Surrogate-model predictions

{"compound": "cubic TmAu (111) on a trigonal Ti₆O (0001) substrate", "method": "surrogate r²SCAN+rVV10", "work of separation [J/m²]": 3.19}
{"compound": "Immm Ti3B4(001) on Fm-3m Au(110)", "method": "surrogate r²SCAN+rVV10", "work of separation [J/m²]": 3.47}